Q: What does ML-r2SCAN+rVV10 give for Ba2CrAu in P2_1/m?
A: The max. plasma freq. is 2.29 eV.

Task: estimate the ML-r2SCAN with HSE06 band edges result for antisite bismuth on the yttrium sublattice in YBiO3 in R-3c (remark: further charges may be stable).
Answer: (1+/0) level's depth below the conduction band minimum 2.80 eV

Q: What does ML-r2SCAN+U give for Sr2HfTcO6 in P21/c?
A: The Debye temperature from the mean phonon frequency is 600 K.

Q: What does ML-r2SCAN meta-GGA give for Y2AgGa3 in I-4?
A: The imaginary part of the interband dielectric function at 1.5 eV is 26.4.

Q: What does ML-r2SCAN+rVV10 give for YV4Ga2S10 in Cccm?
A: The F_vib(50 K) is 44.0 meV per atom.

Q: What does ML-HSE06 hybrid DFT give for La2HgThO6 in R-3m?
A: The magnetic moment per atom is 0.000 μB/atom.

Q: What does ML-r2SCAN+rVV10 give for K3LaY2O6 in P-3m1?
A: The VB1–VB2 splitting is 0.004 eV.

Task: estimate the ML-HSE06 hybrid DFT result for Cs13Ag2P5 in P6_3/mmc.
Answer: estimated minimum direct energy gap 1.10 eV